Compound & Space group & System & Theory & Remark & Result \\
\hline
Ru$_{3}$In & Pmmn & Ru–In antisite pair, charge: 0 & ML-DFT-r2SCAN & - & energy required to interchange two atoms on nearby lattice sites 0.38 eV \\
TmSc$_{2}$N$_{3}$ & P-3m1 & - & ML-DFT-r2SCAN & - & bulk elastic modulus 202 GPa \\
KNdTeSe & R3m & absolute temperature 300 K & ML-r²SCAN+rVV10 & - & κ$_{L}$ (isotopically pure) 3.00 W/mK \\
Fm-3m GeTe (111)/Fm-3m CeO$_{2}$ (110) junction & - & - & ML-r²SCAN+rVV10 with HSE06 band edges & - & valence band lineup (film measured from the substrate) 2.92 eV \\
amorphous aluminum hafnium silicon oxide (Al$_{0.46}$Hf$_{0.31}$Si$_{0.23}$O$_{1.77}$) & - & - & ML-r²SCAN with HSE06's shift & a learned potential made the glass; this method failed a lab check & estimated Tauc band gap 5.99 eV \\
amorphous SiO$_{2}$–HfO$_{2}$ dielectric stack incorporating a layer of Ti–Sr–O with cation fractions of 75% Ti and 25% Sr & - & - & ML-DFT-r2SCAN & a learned potential made the glass; this method failed a lab check; the HfO2 is largely crystalline & ΔV$_{th}$ -0.395 V \\
NiP2 & C2/c & (100) surface & ML-r²SCAN+rVV10 & - & ionization potential 5.26 eV \\
C$_{11}$H$_{13}$FN$_{2}$O$_{5}$ & P-1 & O interstitial, in the growth limit that most favours this defect & ML-r²SCAN with HSE06 band edges & further charges may be stable & defect formation energy at mid-gap 1.82 eV \\
Pb$_{2}$WO$_{4}$ & C2/c & Tl substitutional on Pb & ML-DFT-HSE06 & further charges may be stable & (+1/0) defect level above the top of the valence band 0.28 eV \\
La$_{2}$AlGeSe$_{6}$ & C2/m & - & ML-DFT-r2SCAN & - & shear modulus of elasticity 20.0 GPa \\
Li2Zr4Ge9Ru8 & Pm & (104) surface & ML-DFT-r2SCAN & - & WF 4.27 eV \\
monolayer PtSe2 on Fe(110) & - & - & ML-r²SCAN+rVV10 & - & unrelaxed work of separation W$_{sep}$ 1.81 J/m² \\
ZrNbW$_{14}$ & Cmmm & - & ML-DFT-r2SCAN & - & ħω_p 6.25 eV \\
Ba$_{3}$LaOs$_{2}$Nb$_{2}$O$_{12}$ & Pn-3m & neutral O vacancy, O-rich chemical potentials & ML-DFT-r2SCAN & - & formation energy 5.15 eV \\
HfSi$_{3}$S$_{8}$ & P2$_{1}$ & S on the Hf site & ML-r²SCAN with HSE06 band edges & further charges may be stable & (+1/0) defect level above the top of the valence band 0.68 eV \\
GaTa on amorphous Al2O3 & - & - & ML-DFT-r2SCAN & a learned potential made the glass; this method failed a lab check & eWF 4.14 eV \\
NaPbF$_{3}$ & Pnma & (100) slab & ML-r²SCAN+rVV10 & - & ionization potential 6.68 eV \\
Pt$_{3}$Sn$_{2}$ & R32 & (11-20) slab & ML-RPBE & - & RPBE-calculated oxygen adsorption energy ΔE_O* 1.46 eV \\
Ga$_{2}$SbP & I-42d & (102) slab & ML-r²SCAN+rVV10 & - & surface energy per unit area 0.83 J/m² \\
Sr$_{2}$CaS$_{3}$ & P-3m1 & - & ML-r²SCAN+rVV10 & - & estimated bandgap energy 2.77 eV \\
Nb$_{2}$O$_{5}$ (niobium(V) oxide) & C2/m & vanadium substitutional on Nb, in the growth limit that most favours this defect & ML-r²SCAN with HSE06 band edges & further charges may be stable & defect formation energy at mid-gap 0.29 eV \\
Na$_{3}$Bi(BO$_{3}$)$_{2}$ & P2$_{1}$/c & - & ML-DFT-r2SCAN & - & shear modulus of elasticity 27.8 GPa \\
MgGa$_{2}$SnAs$_{4}$ & I-42m & - & ML-DFT-r2SCAN & - & effective hole mass 0.43 m_0 \\
C7H7N2NdO8 & P-1 & - & ML-DFT-r2SCAN & without LO-TO splitting & highest optical phonon frequency at Γ 3685 1/cm \\
FeV3O8 & Pmm2 & - & ML-r²SCAN+U and HSE06 & - & ε(0) 22.7 \\
Mg$_{3}$SiPN$_{5}$ & P2$_{1}$2$_{1}$2$_{1}$ & - & ML-r²SCAN+rVV10 & - & shear modulus of elasticity 99 GPa \\
PdS$_{2}$ (palladium disulfide) & C2/c & S vacancy hopping, path: the easiest & ML-r²SCAN on a learned potential's paths & - & E$_{m}$ 0.95 eV \\
Co-La-W metallic glass (20 at.% La and 16 at.% W, balance Co) & - & - & ML-DFT-r2SCAN & a learned potential made the glass & formation energy relative to the pure elements 0.18 eV atom⁻¹ \\
SrTe$_{2}$O$_{7}$ & P2$_{1}$2$_{1}$2$_{1}$ & - & ML-DFT-r2SCAN & - & bulk elastic modulus 71 GPa \\
Mg$_{4}$CdSe$_{5}$ & Pbcm & - & ML-r²SCAN+rVV10 & - & r2SCAN-BTE orientationally averaged lattice thermal conductivity at 300 K in the isotopically pure limit 2.83 W/mK \\
Sm2ZnS4 & Fd-3m & Zn vacancy, in the growth that favours it most & ML-r²SCAN+rVV10 with HSE06 band edges & further charges may be stable & defect formation energy at mid-gap 1.79 eV \\
Mn$_{2}$Au & P4/mmm & - & ML-DFT-r2SCAN & - & shear modulus of elasticity 51 GPa \\